orthorhombic SrHfO3(010) grown on hexagonal PbI2(0001) [4H polytype] by ML-r2SCAN+rVV10 with HSE06 band edges => VBO (SrHfO3 − PbI2) 0.0 eV
cubic Nb2AgPb (111) (F-43m) by ML-r²SCAN => γ_surf 1.0 J m-2
trigonal ZnReCl6 (P-31c) by ML-r2SCAN+rVV10 (remark: without LO-TO splitting) => highest-frequency Γ mode without LO–TO splitting 366 cm^-1
Sr8Mn4I3Br21 (P21/c) by ML-r2SCAN+U => shear elastic modulus 11 GPa
hexagonal ordered In0.25Ga0.75Se (P6_3mc), indium-site vacancy (V_In) by ML-r2SCAN+rVV10 with HSE06 band edges (remark: further charges may be stable) => E(0/1−) - E_VBM 0.1 eV
hexagonal V2AlC(0001) on monoclinic As2Te3(100) by ML-r2SCAN+rVV10 with HSE06 band edges (remark: this method failed a lab check) => barrier height ΦBn 0.3 eV
amorphous As15Ge18Te67 by ML-r2SCAN+D3 (remark: a learned potential made the glass) => formation energy per atom 0.1 eV/atom
triclinic Y2Ti3O9 (P-1) by ML-r²SCAN (remark: without LO-TO splitting) => highest-frequency Γ mode without LO–TO splitting 820 cm^-1